tetragonal La7Hf2Co7As7Pd35 (No. 115) | ML-r²SCAN | plasma energy 2.2 eV
Zr2TiSe6 (C2/m), neutral Zr vacancy, Zr-rich | ML-r²SCAN | E_form 6.5 eV
GaP covered by a-Si2Ta2O9 | ML-r2SCAN with hybrid band edges (remark: a learned potential made the glass; this method failed a lab check) | conduction band offset (Si2Ta2O9 relative to GaP) 1.2 eV
orthorhombic Li2SnNiO6 (No. 34) | ML-r²SCAN | mh* 4 mₑ
Al0.875Ga0.125As0.9375P0.0625/In0.4375Ga0.5625As0.5P0.5 heterostructure, coherently strained to (001)-oriented In0.375Al0.625As | ML-HSE06 + SOC (remark: this method failed a lab check) | CBO (In0.4375Ga0.5625As0.5P0.5 − Al0.875Ga0.125As0.9375P0.0625) -0.3 eV
orthorhombic Ba2Sc3Zn5 (No. 31) | ML-r2SCAN+rVV10 | modulus of elasticity in shear 19 GPa
Cu(001) on Li3PO4(010) (lithiophosphate structure) | ML-r2SCAN+rVV10 (remark: this method failed a lab check) | work of separation (WoS) 0.6 J/m^2
orthorhombic SrZnBr4 (No. 62), (111) face | ML-r²SCAN | specific surface energy 0.2 J/m^2
Bi2O2Se(103) [I4/mmm] with a PbSe(110) [Fm-3m] overlayer | ML-r2SCAN+rVV10 with HSE06 band edges | VBO (PbSe − Bi2O2Se) 1.0 eV
triclinic Na2HfSi2O7 (No. 2), point defect Nb(Hf) | ML-r2SCAN with HSE06 band edges (remark: further charges may be stable) | (0/+) charge transition level above the VBM 4.0 eV
non-crystalline silicon aluminum yttrium oxide (Al/(Si+Al+Y) = 0.37, Y/(Si+Al+Y) = 0.08) | ML-r²SCAN (remark: a learned potential made the glass) | form. energy -3.1 eV atom⁻¹
monoclinic BaGaTaO5 (No. 15), point defect Ti(Ta), under the most favorable growth conditions for the defect | ML-r2SCAN with HSE06 band edges (remark: further charges may be stable) | formation energy with the Fermi level at midgap 0.5 eV
a-Co-Fe-Hf (17 at.% Fe and 16 at.% Hf, balance Co) | ML-r²SCAN (remark: a learned potential made the glass; the modulus is about 15% above a fully relaxed glass's) | Young's modulus of elasticity 149 GPa
TiNi–GaN(10-10) interface | ML-r²SCAN | interfacial energy -0.4 J/m^2
orthorhombic HfV2Mo2 (No. 63) | ML-r²SCAN | plasma energy 4.4 eV
Br in an hcp Co matrix (T = 800 K) | ML-r²SCAN | free energy of grain boundary segregation -1.1 eV